Approximate values from a learned model for known or invented materials:

* AgBi2F12 (space group P-1): ML-HSE06 predicted bandgap 2.84 eV
* TiN(110)–1L-GaSe interface: ML-r²SCAN+rVV10 work of adhesion W_adh for rigid separation 1.57 J/m2
* Na3SbO (space group Pnnm), Sb and Na on each other's sites, charge: 0: ML-r2SCAN swap energy ΔE_swap for two nearby atoms 2.75 eV
* (010)-oriented Ti2MoAs2 surface (space group C2/m): ML-r2SCAN surface energy per unit area 1.45 J/m2
* Hf3Rh5 on CdSe(000-1): ML-r²SCAN with HSE06 band edges (remark: this method failed a lab check) n-type SBH 0.11 eV
* V3BiO9 (space group Cc): ML-r2SCAN electron effective mass 3.0 m0
* ordered AgInSe0.5S1.5 (space group C2): ML-r2SCAN average LTC at 300 K excluding isotope scattering, from r2SCAN Boltzmann transport calculations 0.65 W/(m·K)
* LuSc15W16N48 (space group R3): ML-r²SCAN, quasi-harmonic to first order average linear CTE at 300 K (r2SCAN) 5.0 10⁻⁶/K
* BaAg2Pa2Se7 (space group I4/mmm): ML-r²SCAN+rVV10 effective mass of a hole (m*_h) 0.54 m0
* ScZn on AlP(110): ML-r2SCAN interfacial energy per unit area (γ_int) -0.31 J/m2
* CaP2O6 (calcium metaphosphate) (space group Cc), substitutional chlorine impurity at the oxygen site, growth conditions most conducive to defect formation: ML-r²SCAN with HSE06 band edges (remark: further charges may be stable) E_form (E_F at midgap) 1.66 eV
* Th(100) on Ge(100), fit 2: ML-r²SCAN+rVV10 (remark: this method failed a lab check) interfacial work of separation 2.66 J/m2